crystal  symmetry  method  result
Sc4C2SbS  P-3m1, #164  ML-r2SCAN, from the Fermi surface  directionally averaged Drude plasma energy 3.50 eV
Sn3Al2Ca3  Cmcm, #63  ML-DFT (r2SCAN)  plasma frequency 1.88 eV